Crystal; Symmetry; Functional; Drude plasma energy ħΩ_p [eV]
RhNi₂Ru; R3̄m, rhombohedral; ML-DFT-r2SCAN; 6.17
Co₅Rh₃; C2/m, monoclinic; ML-DFT-r2SCAN; 5.50
Y₂Cr₁₇H₃; R3̄m, rhombohedral; ML-DFT-r2SCAN; 1.23
La3PdZn; C2/m; ML-DFT-r2SCAN; 2.32
AgAuZnGa; F-43m; ML-DFT-r2SCAN; 8.09
Cu15SnGe4; P4/mmm; ML-DFT-r2SCAN; 7.29
Ca2LaLi4O8; Cmmm; ML-DFT-r2SCAN; 1.90
Y₄In₃Fe₃Ir₂; Immm, orthorhombic; ML-DFT-r2SCAN; 2.11
ZnZr₆S₄; Cmcm, orthorhombic; ML-DFT-r2SCAN; 2.53
Sr₃MgPb₂; P2₁/m, monoclinic; ML-DFT-r2SCAN; 0.79
Cu5Pt7; C2/m; ML-DFT-r2SCAN; 4.04
YMg₂GaAs₂; P3̄m1, trigonal; ML-DFT-r2SCAN; 3.31
Li₂Y₂SiPdPt₃; Immm, orthorhombic; ML-DFT-r2SCAN; 3.91
TiNb₂Ge₂; P4/mbm, tetragonal; ML-DFT-r2SCAN; 2.34
UPt₃B₂; P6/mmm, hexagonal; ML-DFT-r2SCAN; 3.73
La₃Ga₅; Cmcm, orthorhombic; ML-DFT-r2SCAN; 2.20